Output of a DFT surrogate for possibly hypothetical materials (not calculations).

According to ML-r²SCAN shifted to the HSE06 gap, BaCs2F4 (Pna21) has a birefringence at 589 nm of 0.004.

According to ML-r²SCAN+rVV10 shifted to the HSE06 gap, Cd2ZnSe2S (Cmc21) has a birefringence at 589 nm of 0.03.

According to ML-r²SCAN shifted to the HSE06 gap, ScBiS3 (P21/c) has a birefringence at 589 nm of 0.22.

At the ML-r²SCAN shifted to the HSE06 gap level, Ga3ScLu4Ca4O16 (P1) shows a birefringence at 589 nm of 0.020.

According to ML-r²SCAN+U shifted to the HSE06 gap, AgSrFe2Si4O12 (P1) has a birefringence at 589 nm of 0.11.

At the ML-r²SCAN+rVV10 shifted to the HSE06 gap level, K2SbP2 (Fmmm) shows a birefringence at 589 nm of 1.2.

At the ML-r²SCAN shifted to the HSE06 gap level, Na2AsCrS4 (P2/m) shows a birefringence at 589 nm of 0.8.

At the ML-r²SCAN shifted to the HSE06 gap level, Cu2Lu4Se5S5 (Cc) shows a birefringence at 589 nm of 0.6.

At the ML-r²SCAN+U shifted to the HSE06 gap level, NiBi2O6 (Pnnm) shows a birefringence at 589 nm of 0.4.

At the ML-r²SCAN+rVV10 shifted to the HSE06 gap level, Rb2NiVS4 (Fddd) shows a birefringence at 589 nm of 0.8.

According to ML-r²SCAN shifted to the HSE06 gap, Cs2TeF6 (I4/m) has a birefringence at 589 nm of 0.013.

According to ML-r²SCAN shifted to the HSE06 gap + SOC, SnBi2CaO6 (R3) has a birefringence at 589 nm of 0.06.

According to ML-r²SCAN shifted to the HSE06 gap, AgP2S4 (P2/m) has a birefringence at 589 nm of 0.4.

At the ML-r²SCAN+rVV10 shifted to the HSE06 gap level, Rb2NpSnS4 (C2/m) shows a birefringence at 589 nm of 0.7.

At the ML-r²SCAN shifted to the HSE06 gap level, Fr2NpF6 (P-3m1) shows a birefringence at 589 nm of 0.025.

At the ML-r²SCAN+rVV10 shifted to the HSE06 gap level, BiY3S6 (R-3) shows a birefringence at 589 nm of 0.06.

According to ML-r²SCAN shifted to the HSE06 gap, Nb2BaTl2O7 (C2/m) has a birefringence at 589 nm of 0.06.

At the ML-r²SCAN shifted to the HSE06 gap level, MgPaO2N (I4/mcm) shows a birefringence at 589 nm of 0.25.

According to ML-r²SCAN shifted to the HSE06 gap, Bi2SmO4I (Pmn21) has a birefringence at 589 nm of 0.15.

At the ML-r²SCAN shifted to the HSE06 gap level, W2Si3As3S4 (P-6) shows a birefringence at 589 nm of 0.7.

At the ML-r²SCAN+U shifted to the HSE06 gap level, CaBi2MoO6 (R3) shows a birefringence at 589 nm of 0.16.

According to ML-r²SCAN+U shifted to the HSE06 gap, MgCoSn2Mn3P6O24 (P1) has a birefringence at 589 nm of 0.16.

According to ML-r²SCAN shifted to the HSE06 gap, RuRhBaO6 (P312) has a birefringence at 589 nm of 0.9.

According to ML-r²SCAN shifted to the HSE06 gap + SOC, PaInSr2O6 (P21/c) has a birefringence at 589 nm of 0.014.